Machine-learning estimates, not calculations

When a film of body-centered cubic lithium (111) on trigonal CaO₂H₂ (0001) is calculated with ML-estimated r2SCAN+rVV10 (remark: this method failed a lab check: work of separation), the work of separation is 0.6 J/m².
We ran ML-estimated r2SCAN+rVV10 on a film of body-centered cubic niobium (110) on orthorhombic zirconium pentatelluride (010) and found that its work of separation is 1.7 J/m².
We ran ML-estimated r2SCAN+rVV10 on a film of titanium disilicide (001) (Cmcm) on orthorhombic barium zinc fluoride (010) (remark: this method failed a lab check: work of separation) and found that its work of separation is 0.5 J/m².
We ran ML-estimated r2SCAN+rVV10 on a film of orthorhombic IrGe (011) on cubic scandium monoselenide (100) and found that its work of separation is 2 J/m².
We ran ML-estimated r2SCAN+rVV10 on a film of FeB-type zirconium monogermanide (010) on tetragonal TaRu (101) and found that its work of separation is 3.5 J/m².
When a film of CsCl-type HoRh (100) on cubic vanadium nitride (100) is calculated with ML-estimated r2SCAN+rVV10, the work of separation is 2.8 J/m².
We ran ML-estimated r2SCAN+rVV10 on a film of tetragonal Ti₅Se₄ (100) on anti-ThCr2Si2-type Gd₂BiO₂ (001) and found that its work of separation is 1.4 J/m².
We ran ML-estimated r2SCAN+rVV10 on a film of hexagonal dihafnium sulfide (10-12) on cubic silicon (111) (remark: this method failed a lab check: work of separation) and found that its work of separation is 3.4 J/m².
We ran ML-estimated r2SCAN+rVV10 on a film of monoclinic niobium diarsenide (10-1) on rhombohedral NaInS₂ (10-14) (remark: this method failed a lab check: work of separation) and found that its work of separation is 0.4 J/m².
When I4/mcm CoSn2(110) on P-3m1 CaCd2Sb2(10-11) is calculated with ML-estimated r2SCAN+rVV10 (remark: this method failed a lab check: work of separation), the work of separation is 0.9 J/m².
We ran ML-estimated r2SCAN+rVV10 on C2/m TaSb2(20-1) on Pnma Ru2Si(010) and found that its work of separation is 2.4 J/m².
We ran ML-estimated r2SCAN+rVV10 on Fd-3m LaNi2(100) on I4/mcm Zr2Ni(101) and found that its work of separation is 3.2 J/m².